* HfN (100)/monolayer WS2 junction: ML-r2SCAN+rVV10 work of adhesion W_adh for rigid separation 1.3 J/m²